Estimated by a model fitted to DFT

Within ML-DFT-HSE06, the (P<sub>Al</sub>–Mn<sub>Al</sub>) defect complex in corundum (Al<sub>2</sub>O<sub>3</sub>) is found to have an E<sub>b</sub> (positive = bound) for Fermi energy at the valence band edge of -1.35 eV.
Within ML-estimated DFT-HSE06, the (W<sub>Ga</sub>–Se<sub>N</sub>) defect complex in wurtzite GaN is found to have an E<sub>b</sub> (positive = bound) for Se<sub>N</sub> (q = +1) + W<sub>Ga</sub> (q = +2) → (Se<sub>N</sub>-W<sub>Ga</sub>) (q = +3) of -1.05 eV.
The (Sr<sub>Hf</sub>–Ca<sub>Hf</sub>) defect complex in ZrHfO<sub>4</sub> (space group Pc, monoclinic) (modeled as an ordered alloy) was studied in estimated DFT-HSE06, where its E<sub>b</sub> (positive = bound) for neutral pair from neutral constituents equals 0.83 eV.
The (Ni<sub>i</sub>–C<sub>i</sub>) defect complex in Si-I was studied in ML-estimated DFT-HSE06, where its E<sub>b</sub> (positive = bound) for C<sub>i</sub> (q = 0) + Ni<sub>i</sub> (q = 0) → (C<sub>i</sub>-Ni<sub>i</sub>) (q = 0) equals 0.88 eV.
The (W<sub>Al</sub>–Li<sub>Al</sub>) defect complex in 2H-AlN was studied in estimated DFT-HSE06, where its E<sub>b</sub> (positive = bound) for Fermi energy at the conduction band edge equals -0.58 eV.
The (Te<sub>O</sub>–Al<sub>Ga</sub>) defect complex in ZnGaInO<sub>4</sub> (space group P2/m, monoclinic) (modeled as an ordered alloy) was studied in estimated DFT-HSE06, where its E<sub>b</sub> (positive = bound) for neutral pair from neutral constituents equals 0.04 eV.
The (Si<sub>Hf</sub>–Ca<sub>Hf</sub>) defect complex in HfO<sub>2</sub> (space group Pca2<sub>1</sub>, orthorhombic) was studied in ML-estimated DFT-HSE06, where its E<sub>b</sub> (positive = bound) for Ca<sub>Hf</sub> (q = -2) + Si<sub>Hf</sub> (q = -2) → (Ca<sub>Hf</sub>-Si<sub>Hf</sub>) (q = -4) equals -0.23 eV.